Surrogate-model predictions

## Si2N2O in Cmc21, S_N-V_N pair [0], orthorhombic
surrogate HSE06 results
migration barrier: 4.99 eV

## zircon, ZrSiO4, +2 state of interstitially diffusing Ag
ML-predicted r2SCAN results
activation energy for migration: 0.27 eV